Machine-learning estimates, not calculations

- film of Pt(111) on P2O5(100): ML-predicted r2SCAN+rVV10 (remark: this method failed a lab check: work of separation) ideal work of separation (W_sep) 0.31 J/m2
- film of TiSe(10-10) on BaNb7O9(001): ML-predicted r2SCAN+rVV10 ideal work of separation (W_sep) 0.61 J/m2
- film of LaZn(110) on MgMoN2(0001): ML-predicted r2SCAN+rVV10 (remark: this method failed a lab check: work of separation) ideal work of separation (W_sep) 2.45 J/m2
- film of TiAl3(001) on Na2Se(110): ML-predicted r2SCAN+rVV10 (remark: this method failed a lab check: work of separation) ideal work of separation (W_sep) 0.84 J/m2
- film of ZnGeO3(0001) on AgCoO2(0001): ML-predicted r2SCAN+rVV10 ideal work of separation (W_sep) 1.25 J/m2
- P-6m2 NbN(10-11) on R-3m RbDyO2(10-11): ML-predicted r2SCAN+rVV10 (remark: this method failed a lab check: work of separation) ideal work of separation (W_sep) 1.54 J/m2
- film of ZnSnAs2(100) on LaCuO2(01-12): ML-predicted r2SCAN+rVV10 ideal work of separation (W_sep) 0.84 J/m2
- film of Cu(110) on Dy2O3(110): ML-predicted r2SCAN+rVV10 (remark: this method failed a lab check: work of separation) ideal work of separation (W_sep) 1.6 J/m2
- film of La2O2S(01-11) on RuGa2(111): ML-predicted r2SCAN+rVV10 ideal work of separation (W_sep) 0.89 J/m2
- P42/mnm IrO2(110) on P4/mmm NbIr(101): ML-predicted r2SCAN+rVV10 ideal work of separation (W_sep) 3.81 J/m2
- film of Gd3BiO3(20-1) on GeF2(100): ML-predicted r2SCAN+rVV10 ideal work of separation (W_sep) 1.48 J/m2
- film of Ag(110) on SiO2(100) [I-42d]: ML-predicted r2SCAN+rVV10 (remark: this method failed a lab check: work of separation) ideal work of separation (W_sep) 1.57 J/m2